Predictions of a model fitted to DFT for real and hypothetical materials (not calculations)

Q: What does ML-r²SCAN give for thorium copper tin telluride (Th3CuSnTe7) [P-1, triclinic]?
A: The electronic contribution to the dielectric constant is 12.

Task: estimate the ML-HSE result for silver tin bromide (AgSnBr6) [P-1, triclinic].
Answer: electronic contribution to the dielectric constant 4.7

Task: estimate the ML-r²SCAN result for francium indium telluride (FrIn3Te3) [C2/m, monoclinic].
Answer: r2SCAN high-frequency relative permittivity 8.0

Task: estimate the ML-HSE result for pyrochlore Hg2Nb2O7.
Answer: electronic contribution to the dielectric constant 6.0

Q: What does ML-r2SCANh give for Mg2Ge2AsP3 [C2, monoclinic]?
A: The electronic contribution to the dielectric constant is 8.

Q: What does ML-HSE give for FeInF6 [R-3]?
A: The electronic contribution to the dielectric constant is 2.3.

Task: estimate the ML-r2SCAN and r2SCAN+rVV10 result for GeSe3S [P-1, triclinic].
Answer: electronic contribution to the dielectric constant 6.2

Task: estimate the ML-PBEsol+U result for BaMgSbF [P4/nmm, tetragonal].
Answer: electronic contribution to the dielectric constant 6.9

Task: estimate the ML-HSE result for hafnium zirconium titanium oxide (HfZr9Ti6O32) [Pmm2, orthorhombic].
Answer: electronic contribution to the dielectric constant 5.0

Task: estimate the ML-PBE0 result for LuBO3 [Imma].
Answer: electronic contribution to the dielectric constant 3.2

Q: What does ML-r2SCAN+U and HSE06 give for bismuth cobalt manganese oxide (BiCoMn2O6) [P21/m, monoclinic]?
A: The electronic contribution to the dielectric constant is 6.7.

Q: What does ML-HSE give for magnesium beryllium sulfide (MgBeS2) [Pca21, orthorhombic]?
A: The electronic contribution to the dielectric constant is 4.3.